ML-DFT (r2SCAN) gives AgPtMgK (R3m) a σ<sub>abs</sub>/V for a small spherical nanoparticle in water at λ = 400–700 nm of 29.8 μm²/μm³.

ML-DFT (r2SCAN) gives AgGe (Cmcm) a σ<sub>abs</sub>/V for a small spherical nanoparticle in water at λ = 400–700 nm of 12.3 μm²/μm³.

ML-DFT (r2SCAN) predicts that Sn<sub>2</sub>LaNi<sub>4</sub>Sb (P2/m) has a σ<sub>abs</sub>/V for a small spherical nanoparticle in water at λ = 400–700 nm of 18.7 μm²/μm³.

ML-DFT (r2SCAN) predicts that CuZn<sub>5</sub>B<sub>2</sub> (Immm) has a σ<sub>abs</sub>/V for a small spherical nanoparticle in water at λ = 400–700 nm of 12.4 μm²/μm³.

ML-DFT (r2SCAN) gives Zn<sub>3</sub>La<sub>2</sub>CaSi<sub>2</sub> (Cmcm) a σ<sub>abs</sub>/V for a small spherical nanoparticle in water at λ = 400–700 nm of 16.8 μm²/μm³.

ML-DFT (r2SCAN) gives Al<sub>2</sub>Au<sub>3</sub>Cu<sub>3</sub> (Pmmm) a σ<sub>abs</sub>/V for a small spherical nanoparticle in water at λ = 400–700 nm of 21.9 μm²/μm³.

ML-DFT (r2SCAN) gives ZnPd<sub>5</sub> (Cmmm) a σ<sub>abs</sub>/V for a small spherical nanoparticle in water at λ = 400–700 nm of 17.0 μm²/μm³.

ML-DFT (r2SCAN) predicts that Ba<sub>2</sub>Ag (Pnnm) has a σ<sub>abs</sub>/V for a small spherical nanoparticle in water at λ = 400–700 nm of 54.6 μm²/μm³.

ML-DFT (r2SCAN) gives Dy$_6$PdSi$_2$ (P$\bar{6}$2m) a σ<sub>abs</sub>/V for a small spherical nanoparticle in water at λ = 400–700 nm of 18.1 μm²/μm³.

ML-DFT (r2SCAN) predicts that Cu2Au3Sb (Cmmm) has a σ<sub>abs</sub>/V for a small spherical nanoparticle in water at λ = 400–700 nm of 17.2 μm²/μm³.

ML-DFT (r2SCAN) predicts that AlHf<sub>4</sub>TeN<sub>2</sub> (R-3m) has a σ<sub>abs</sub>/V for a small spherical nanoparticle in water at λ = 400–700 nm of 15.7 μm²/μm³.

ML-DFT (r2SCAN) gives Zn<sub>5</sub>PdTi<sub>4</sub> (P4/mmm) a σ<sub>abs</sub>/V for a small spherical nanoparticle in water at λ = 400–700 nm of 16.8 μm²/μm³.

ML-DFT (r2SCAN) gives Sn<sub>2</sub>Co<sub>4</sub>ScC<sub>4</sub> (I-42m) a σ<sub>abs</sub>/V for a small spherical nanoparticle in water at λ = 400–700 nm of 13.3 μm²/μm³.

ML-DFT (r2SCAN) gives CuPtSrSb<sub>2</sub> (I-4m2) a σ<sub>abs</sub>/V for a small spherical nanoparticle in water at λ = 400–700 nm of 17.2 μm²/μm³.

ML-DFT (r2SCAN) gives TaTi<sub>5</sub> (Cm) a σ<sub>abs</sub>/V for a small spherical nanoparticle in water at λ = 400–700 nm of 12.8 μm²/μm³.

ML-DFT (r2SCAN) gives ScAg2Sb2 (P4/nmm) a σ<sub>abs</sub>/V for a small spherical nanoparticle in water at λ = 400–700 nm of 12.4 μm²/μm³.

ML-DFT (r2SCAN) gives Al<sub>2</sub>Ir<sub>5</sub>As (Pbam) a σ<sub>abs</sub>/V for a small spherical nanoparticle in water at λ = 400–700 nm of 10.1 μm²/μm³.

ML-DFT (r2SCAN) predicts that Sc<sub>5</sub>Te<sub>3</sub>Se (P6<sub>3</sub>/mcm) has a σ<sub>abs</sub>/V for a small spherical nanoparticle in water at λ = 400–700 nm of 23.2 μm²/μm³.

ML-DFT (r2SCAN) predicts that GaAu<sub>3</sub>Y<sub>4</sub> (Pmm2) has a σ<sub>abs</sub>/V for a small spherical nanoparticle in water at λ = 400–700 nm of 29.0 μm²/μm³.

ML-DFT (r2SCAN) gives Sr2Sc2Cu2Pt2Rh3 (P4/mmm) a σ<sub>abs</sub>/V for a small spherical nanoparticle in water at λ = 400–700 nm of 16.7 μm²/μm³.

ML-r2SCAN+rVV10 gives Zr<sub>4</sub>AsTeSe<sub>2</sub> (Imma) a σ<sub>abs</sub>/V for a small spherical nanoparticle in water at λ = 400–700 nm of 22.9 μm²/μm³.

ML-DFT (r2SCAN) gives GeSc<sub>2</sub>Pt (Cmcm) a σ<sub>abs</sub>/V for a small spherical nanoparticle in water at λ = 400–700 nm of 15.5 μm²/μm³.

ML-DFT (r2SCAN) predicts that GaNi<sub>2</sub>Eu<sub>3</sub> (P4/mmm) has a σ<sub>abs</sub>/V for a small spherical nanoparticle in water at λ = 400–700 nm of 21.7 μm²/μm³.

ML-DFT (r2SCAN) gives TcMoSi (P4/mmm) a σ<sub>abs</sub>/V for a small spherical nanoparticle in water at λ = 400–700 nm of 10.0 μm²/μm³.